Q: What does ML-r²SCAN give for S0.4Si0.39Y0.21 glass (remark: a learned potential made the glass)?
A: The static dielectric constant ε_0 is 14.

Q: What does ML-r2SCAN+rVV10 give for H16 N23 O1 [P-1]?
A: The effective mass (holes) is 18 m_e.

Task: estimate the ML-r2SCAN+rVV10 result for amorphous Si92Ca8 oxynitride with 29% N (remark: a learned potential made the glass).
Answer: elastic modulus 109 GPa

Q: What does ML-r²SCAN give for Hf2Zr6MoO4 [Pm]?
A: The predicted band-gap energy is 0.0 eV.

Task: estimate the ML-r²SCAN result for Br2 C3 Ga1 Pu3 [P21/m].
Answer: shear modulus 25 GPa

Task: estimate the ML-r2SCAN+rVV10 result for an Ir(111)/TaN-terminated Ta2N(−12−11) (ε-Fe2N type) stack (remark: this method failed a lab check).
Answer: work of separation 5.3 J m⁻²

Task: estimate the ML-HSE06 result for the (001) surface of Nb3 S12 Se8 U2 [P-1] (from the bulk band edges).
Answer: VBM depth below vacuum 5.9 eV

Q: What does ML-HSE06 with spin-orbit coupling where it matters, over all directions give for Mg2PbSiAs4 [I-4] (carriers: electrons)?
A: The CBM effective mass is 0.17 m_e.

Q: What does ML-r2SCAN+rVV10 give for orthorhombic ZrO2(100) on orthorhombic Gd3NbO7(010) (remark: this method failed a lab check)?
A: The work of separation is 1.5 J m⁻².

Q: What does ML-HSE06 with spin-orbit coupling where it matters, over all directions give for Ca1 Hf1 O5 Si1 [P21/m] (carriers: electrons)?
A: The CBM effective mass is 0.9 m_e.

Task: estimate the ML-r²SCAN result for the (010) surface of CsSr2Au3 [Cmcm].
Answer: adsorption energy E_ads of O at the r2SCAN level -0.3 eV

Task: estimate the ML-r2SCAN+rVV10 result for silicon-boron-hydrogen glass (39 at.% Si, 8 at.% B and 53 at.% H, 2.000 g/cm3) (remark: a learned potential made the glass).
Answer: elastic modulus 71 GPa

Task: estimate the ML-r²SCAN result for a neutral Se vacancy in SbGaSe2 [I-42d] (Se-rich).
Answer: formation energy 1.8 eV

Q: What does ML-r2SCAN+rVV10 give for CsAg2InCl6 [R3]?
A: The effective mass (holes) is 2.3 m_e.

Q: What does ML-r²SCAN give for Ca2 Ga4 O11 Sn2 [R3]?
A: The high-frequency dielectric constant is 3.9.

Q: What does ML-r2SCAN+rVV10 with HSE06 band edges give for an orthorhombic SnS(100)/tetragonal TeO2(101) heterostructure?
A: The valence-band offset (SnS minus TeO2) is 2.5 eV.